ML-r²SCAN+rVV10 gives amorphous In39Ga34Sn16Y11 oxide (remark: a learned potential made the glass) a formation energy of -2.07 eV/atom.